Cs2KTlSn2Se2S4 (space group P3m1) by ML-r²SCAN+rVV10 (remark: without LO-TO splitting) => top optical phonon 361 cm-1
Ti16Mn3Si3C2N16 (space group Pm) by ML-r2SCAN => energy of formation -1.54 eV/atom